Approximate values from a learned model:

## Co1 Mg2 Ni7 Sn10 [Cmmm]
ML-r2SCAN results
cohesive energy (E_coh): 3.80 eV/atom

## K2 O11 Sb1 V3 [C2/c]
ML-r2SCAN results
cohesive energy (E_coh): 5.26 eV/atom

## Au1 Ge1 Rb1 S3 [C2/m]
ML-r²SCAN+rVV10 results
cohesive energy (E_coh): 3.69 eV/atom

## C1 Cd1 Hf2 [P6₃/mmc]
ML-r2SCAN results
cohesive energy (E_coh): 5.99 eV/atom

## Al1 Ca2 Ni2 Zn1 [Ibam]
ML-r2SCAN results
cohesive energy (E_coh): 3.36 eV/atom

## rhodium trioxide [Pnna]
ML-r2SCAN results
cohesive energy (E_coh): 3.92 eV/atom

## Al3 Au2 Co1 Zn3 [P6̄2m]
ML-r2SCAN results
cohesive energy (E_coh): 3.19 eV/atom

## Zr3IrC [Imma]
ML-r2SCAN results
cohesive energy (E_coh): 7.17 eV/atom

## Cl6 Co1 K1 Sr1 [Cmm2]
ML-r2SCAN results
cohesive energy (E_coh): 3.46 eV/atom

## Co1 Ru2 Zr3 [P4/mmm]
ML-r2SCAN results
cohesive energy (E_coh): 6.33 eV/atom

## As4 La1 Pa1 Sr2 [P2/m]
ML-r²SCAN+rVV10 results
cohesive energy (E_coh): 4.93 eV/atom

## Ba6 Bi2 O11 [P1]
ML-r2SCAN results
cohesive energy (E_coh): 4.82 eV/atom

## K4Rb6Os5O15 [C2/c]
ML-r²SCAN+rVV10 results
cohesive energy (E_coh): 4.67 eV/atom

## Al1 In5 Tc6 [Immm]
ML-r2SCAN results
cohesive energy (E_coh): 4.31 eV/atom

## As3 Bi1 La1 Sb1 [P6/mmm]
ML-r2SCAN results
cohesive energy (E_coh): 3.43 eV/atom

## Ag1 Cu1 Mg1 [P6̄2m]
ML-r2SCAN results
cohesive energy (E_coh): 2.86 eV/atom

## C5 Pa1 Y5 [Cm]
ML-r2SCAN results
cohesive energy (E_coh): 6.41 eV/atom

## Bi1 In1 Si2 [P3̄m1]
ML-r²SCAN+rVV10 results
cohesive energy (E_coh): 3.60 eV/atom

## Au2 La1 Ni2 Y1 [Pmm2]
ML-r2SCAN results
cohesive energy (E_coh): 4.61 eV/atom

## ZrSc3H4Ir12 [Pm-3m]
ML-r2SCAN results
cohesive energy (E_coh): 6.24 eV/atom

## F4 Mg6 Sr2 Zn3 [P4/nmm]
ML-r2SCAN results
cohesive energy (E_coh): 3.15 eV/atom

## Al1 As2 Cd1 Na1 [P2/m]
ML-r²SCAN+rVV10 results
cohesive energy (E_coh): 2.99 eV/atom

## Ag4 Ga17 Ho4 In1 La3 [I4̄]
ML-r2SCAN results
cohesive energy (E_coh): 3.69 eV/atom

## Cu3 Mg1 Zn1 [P2₁/m]
ML-r2SCAN results
cohesive energy (E_coh): 3.03 eV/atom

## La2Ru9Hg [Cmmm]
ML-r2SCAN results
cohesive energy (E_coh): 5.41 eV/atom

## Ba3Mn4Zn4N4Te5 [P-4m2]
ML-r²SCAN+rVV10 results
cohesive energy (E_coh): 3.75 eV/atom

## Al2 Mn1 Pt1 Ti4 [Pmmm]
ML-r2SCAN results
cohesive energy (E_coh): 4.85 eV/atom

## Cu48 Sn8 Sr1 [P2/m]
ML-r²SCAN+rVV10 results
cohesive energy (E_coh): 4.01 eV/atom

## B4 V5 Y2 [Fmmm]
ML-r2SCAN results
cohesive energy (E_coh): 5.56 eV/atom

## Al1 La1 P2 [Pmn2₁]
ML-r²SCAN+rVV10 results
cohesive energy (E_coh): 4.92 eV/atom

## Ba1 Ca1 La1 O6 Sb1 [Pc]
ML-r2SCAN results
cohesive energy (E_coh): 5.68 eV/atom

## Br19 In2 Lu2 Pb2 Rb3 [P2₁]
ML-r²SCAN+rVV10 results
cohesive energy (E_coh): 3.33 eV/atom